A fitted model's guesses for known or invented materials

When RbPN2 (space group I-42d) is calculated with ML-DFT-r2SCAN, the longitudinal wave speed c$_L$ is 6.9 km s⁻¹. When CsTeF$_5$ (space group Pnma, no. 62) is calculated with ML-r²SCAN shifted to the HSE06 gap, the ν$_d$ is 50.